ML estimates for real and hypothetical materials (not calculations):

We ran ML-r2SCAN+rVV10 on amorphous Y–La–O (21.6 at.% Y, 18.4 at.% La and 60 at.% O) (remark: a learned potential made the glass) and found that its Young's modulus E is 90 GPa. We ran ML-r²SCAN on the Rh host with Pd solute at T = 400 K and found that its grain boundary segregation free energy is -0.2 eV. We ran ML-r2SCAN+rVV10 on Pb2Cd2As3C [C2, monoclinic] and found that its compression modulus is 52 GPa. When Mo(110) on LaGaO3(120) (orthorhombic perovskite structure) is calculated with ML-r2SCAN+rVV10 (remark: this method failed a lab check), the work of separation (WoS) is 2.1 J m⁻².